Surrogate-model predictions

Formula & Method & Remark & Ideal work of separation (W$_{sep}$) [J m⁻²] \\
\hline
Nb$_{2}$C(100) deposited on SrMg(110) & estimated r²SCAN+rVV10 & - & 2.1 \\
Ba$_{2}$SnO$_{4}$(001) deposited on Ba$_{2}$ZrO$_{4}$(001) & estimated r²SCAN+rVV10 & - & 1.5 \\
RuO$_{2}$(100) deposited on WSi$_{2}$(110) & estimated r²SCAN+rVV10 & - & 3 \\
WSi$_{2}$(110) deposited on Bi$_{4}$Te$_{3}$(10-14) & estimated r²SCAN+rVV10 & this method failed a lab check: work of separation & 1.5 \\
hexagonal Co(10-10) deposited on Mo$_{5}$Ge$_{3}$(110) & estimated r²SCAN+rVV10 & - & 4 \\
Im-3m W(110) on P63/mmc Ru2B3(10-11) & estimated r²SCAN+rVV10 & - & 5.5 \\
YGe(010) deposited on Cu$_{3}$Sn(100) & estimated r²SCAN+rVV10 & - & 2 \\
P4/mbm Mo3B2(110) on P-3m1 MgI2(0001) & estimated r²SCAN+rVV10 & this method failed a lab check: work of separation & 0.4 \\
Mg(0001) deposited on Cu$_{2}$CdSnTe$_{4}$(101) & estimated r²SCAN+rVV10 & this method failed a lab check: work of separation & 1.1 \\
I-42d CuAlS2(110) on Fm-3m CaF2(110) & estimated r²SCAN+rVV10 & - & 1 \\
Nb$_{5}$Te$_{4}$(110) deposited on Sn(101) & estimated r²SCAN+rVV10 & - & 0.7 \\
FePd(101) deposited on V$_{3}$B$_{2}$(100) & estimated r²SCAN+rVV10 & - & 4.4 \\
WSi$_{2}$(001) deposited on BaMg$_{2}$As$_{2}$(0001) & estimated r²SCAN+rVV10 & this method failed a lab check: work of separation & 1.3 \\
Pnma InSbS3(001) on Fm-3m Li3Sb(111) & estimated r²SCAN+rVV10 & - & 0.8 \\
P63/mmc Zr(10-11) on Pnma TiSi(110) & estimated r²SCAN+rVV10 & - & 3.5 \\
Ti$_{5}$Se$_{4}$(100) deposited on HgIn(10-14) & estimated r²SCAN+rVV10 & - & 1.1 \\